Approximate values from a learned model for known or invented materials

We ran ML-r²SCAN+rVV10 on Mg4 Pd5 Sb4 (P-4m2) and found that its ΔE<sub>f</sub> is -0.61 eV/atom.
When CoPdAs (P4/nmm) is calculated with ML-r²SCAN, the predicted VBM–CBM gap is 0.00 eV.
When a zirconium nitride (100) contact to single-layer tungsten disulfide is calculated with ML-r²SCAN+rVV10, the unrelaxed work of adhesion is 1.05 J/m2.
We ran ML-RPBE on a (10-12)-oriented Mg2 Ni1 Sn1 surface (P6<sub>3</sub>/mmc) and found that its adsorption energy of CO calculated with the RPBE functional is -1.45 eV.
When Ga2 Mg2 O5 (P-1) is calculated with ML-r²SCAN, quasi-harmonic to first order, the average linear CTE at 300 K (r2SCAN) is 8.0 10⁻⁶/K.
When Cs8 Se3 Te1 (I4/mmm) is calculated with ML-r²SCAN+rVV10, the average lattice thermal conductivity κ<sub>L</sub> at 300 K without isotope scattering (Boltzmann transport equation, r2SCAN) is 0.60 W m⁻¹ K⁻¹.
When Al16 Mn1 Nb8 V7 (Cm) is calculated with ML-r²SCAN, the ΔE<sub>f</sub> is -0.32 eV/atom.
We ran ML-r²SCAN on Ba2ZnO3 (Immm) (at 300 K) and found that its isotopically pure κ<sub>ph</sub> is 3.13 W m⁻¹ K⁻¹.
We ran ML-r²SCAN and r²SCAN+rVV10 on Ba3 N1 Sb1 (P6<sub>3</sub>/mmc) and found that its electronic part of the relative permittivity (ε<sub>el</sub>) is 8.8.
When Al2 Hg3 O6 (P1) is calculated with ML-HSE06, the electronic part of the relative permittivity (ε<sub>el</sub>) is 3.91.
We ran ML-r²SCAN on Sc2SiO4(SnO3) (P-1) and found that its effective mass (holes) is 4.9 mₑ.
When gallium nitride with an a-Sn<sub>0.8</sub>Ti<sub>0.2</sub>O<sub>1.22</sub>N<sub>0.52</sub> overlayer is calculated with ML-r²SCAN with hybrid band edges (remark: a learned potential made the glass; this method failed a lab check), the band offset CBM(Sn<sub>0.8</sub>Ti<sub>0.2</sub>O<sub>1.22</sub>N<sub>0.52</sub>) − CBM(GaN) is -0.46 eV.
When S1 Se3 Sn2 Ta1 (Imma) is calculated with ML-HSE06, the predicted VBM–CBM gap is 0.00 eV.
We ran ML-r²SCAN+U and HSE06 on Hf1 O7 Si2 V1 (C2) and found that its ε(0) is 8.5.
We ran ML-r²SCAN+rVV10 on aluminum (111) on a disilicon dinitride oxide (110) (sinoite structure) substrate (remark: this method failed a lab check) and found that its ideal work of separation (W<sub>sep</sub>) is 1.65 J/m2.
When indium (101) on an alumina (0001) (corundum structure) substrate is calculated with ML-r²SCAN+rVV10 (remark: this method failed a lab check), the ideal work of separation (W<sub>sep</sub>) is 0.74 J/m2.